Rough figures, taken from calculations and perturbed at random

alpha-Al2O3 [R-3c], C on Al's site next to a vacancy of O
functional: approximate DFT-HSE06
remark: a lower state of C_Al–v_O(+4) may be missing; C_Al–v_O(+4) may not be converged; C_Al–v_O(+3) may not be converged; C_Al–v_O can rearrange into a lower defect
(4+/3+) defect level above the top of the valence band: 0.62 eV

alpha-quartz silica [P3221], (C(O)–Cu(i)) defect complex
functional: approximate DFT-HSE06
remark: C_O–Cu_i(+3) may not be converged; the host may rearrange around C_O–Cu_i(+3)
(3+/2+) defect level above the top of the valence band: 0.44 eV

ferroelectric orthorhombic hafnium oxide, (F(O)–Sc(Hf)) defect complex
functional: approximate DFT-HSE06
(+/0) defect level above the top of the valence band: 0.39 eV

silicon (Si), (In(Si)–Pt(Si)) defect complex
functional: approximate DFT-HSE06
(+/0) defect level above the top of the valence band: 0.41 eV

4H-silicon carbide [P63mc], (S(C)–H(i)) defect complex
functional: approximate DFT-HSE06
remark: S_C–H_i(+3) is lower with its parts further apart
(3+/+) defect level above the top of the valence band: 0.7 eV